Estimated by a model fitted to DFT

diamond (carbon), (S$_\text{C}$–F$_\text{i}$) defect complex by surrogate HSE06 → E$_{b}$ (E$_{F}$ at the CBM, > 0 is attractive) 0.94 eV